Learned estimates of DFT results for real and hypothetical materials.

Q: What does ML-DFT (r2SCAN) give for BaTeF₆ (R-3m)?
A: The CBM effective mass is 1.62 mₑ.